Learned estimates of DFT results for materials that may not exist

Task: estimate the ML-r2SCAN result for hafnium oxide with a crystalline BeTiN2 overlayer (remark: a learned potential made the glass; this method failed a lab check).
Answer: effective workfunction Φ_eff 4.11 eV

Q: What does ML-HSE06 give for amorphous Sb63Ta37 oxide (remark: a learned potential made the glass)?
A: The predicted energy gap including band tails is 3.88 eV.

Q: What does ML-r2SCAN+rVV10 with HSE06 band edges give for the Ta2Ni(211) [I4/mcm]/barium stannate (110) [Pm-3m] contact, fit 2 (remark: this method failed a lab check)?
A: The electron injection barrier is -0.74 eV.

Q: What does ML-r2SCAN give for a neutral N vacancy in Mn4CuZnN2 (P-6m2) (N-rich)?
A: The E_f is 1.45 eV.